Surrogate-model predictions

[ML-r2SCAN meta-GGA] wurtzite beryllium oxide (space group P63mc), arsenic hopping between interstitial positions, q=+3: migration barrier = 1.97 eV
[ML-estimated HSE06 hybrid DFT] zircon-type ZrSiO4 (space group I41/amd), nitrogen hopping between interstitial positions, q=+1: migration barrier = 2.11 eV
[ML-predicted r2SCAN meta-GGA] zinc-blende gallium phosphide (space group F-43m), Va_Ga-mediated La_Ga diffusion, q=-3: migration barrier = 2.43 eV
[ML-predicted HSE06 hybrid DFT] β-silicon nitride (space group P63/m), carbon hopping between interstitial positions, q=-2: migration barrier = 1.23 eV